Values estimated by a neural network for possibly hypothetical materials.

When Fm-3m RbF(100) on Pnnm FeSe2(010) is calculated with ML-r2SCAN+rVV10 with HSE06 band edges, the valence offset (film less substrate) is -2.09 eV.

When a single La ↔ Te site swap in La3CTe (space group Pm-3m) (charge: 0) is calculated with ML-DFT-r2SCAN, the energy to exchange two nearby atoms is 3.49 eV.

When Ca5Lu2O8 (space group Immm) is calculated with ML-DFT-r2SCAN, the shear modulus is 75 GPa.

When amorphous hafnium zirconium oxynitride (Zr/(Hf+Zr) = 0.45, N/(N+O) = 0.27) is calculated with ML-r2SCAN+rVV10 (remark: a learned potential made the glass), the formation energy is -3.12 eV/atom.

We ran ML-DFT-r2SCAN on the (10-14) surface of Zn2Ni9As40Rh6Au3 (space group R-3) and found that its work function is 4.87 eV.

When amorphous Si82N16Al2 oxide is calculated with ML-r2SCAN+rVV10 (remark: a learned potential made the glass), the Young's modulus is 71 GPa.

When a (001)-oriented surface of AsO2 (space group Pnna) (from the bulk band edges) is calculated with ML-DFT-r2SCAN, the ionization energy is 7.46 eV.

When Ba2Pt2Ge (space group C2/c) is calculated with ML-DFT-r2SCAN, the plasma frequency is 2.38 eV.